These calculated values have been blurred a little, so none is exact

Crystal	Space group	System	Method	Remark	Result
rutile SnO2	P42/mnm	substitutional Zn on the Sn site paired with substitutional Zn on the Sn site at nearest-neighbour distance	approximate HSE06	the host may rearrange around Zn_Sn–Zn_Sn(-2)	ε(-2/-3) − E_V 2.35 eV
wurtzite GaN	P63mc	nearest-neighbor pair of a vacancy on the gallium site and carbon in place of one nitrogen atom	approximate HSE06	C_N–v_Ga(0) can rearrange into a lower defect; C_N–v_Ga can rearrange into a lower defect	transition level above valence band (0/-3) 2.32 eV
diamond-cubic Ge	Fd-3m	one Bi atom in place of a host Ge atom directly beside substitutional C on the Ge site	approximate HSE06	-	transition level above valence band (0/-1) 0.97 eV
zinc-blende GaP	F-43m	cadmium replacing a gallium atom next to zinc substituting for gallium	approximate HSE06	-	transition level above valence band (-1/-2) 0.16 eV
alpha-quartz SiO2	P3221	complex of C substituting for Si and a Na atom at an interstitial site	approximate HSE06	C_Si–Na_i can rearrange into a lower defect	+1/0 charge-state transition energy above the VBM 5.5 eV
monoclinic ZrO2	-	Ca on Zr's site next to La on Zr's site	approximate HSE06	the host may rearrange around Ca_Zr–La_Zr(0); the host may rearrange around Ca_Zr–La_Zr(-1)	0/-1 level relative to the VBM 1.05 eV
InGaZnO4	P2/m	N at an O site next to Zn on the Ga site, an ordered alloy	approximate HSE06	-	energy of the -1/-2 transition above the valence band top 2.33 eV
monoclinic HfO2	-	nearest-neighbour configuration of a single Sr atom replacing Hf and Mg substituting for Hf	approximate HSE06	the host may rearrange around Mg_Hf–Sr_Hf(-2); Mg_Hf–Sr_Hf(-4) may not be converged	transition level above valence band (-2/-4) 2.6 eV